ML estimates (not simulated directly)

Calculations on bismuth zinc zirconium oxide (Bi2ZnZrO6) (Pbam, #55) with ML-r2SCAN with spin–orbit coupling yield a linear spin-splitting coefficient of the conduction band of 0.0000 eV Å.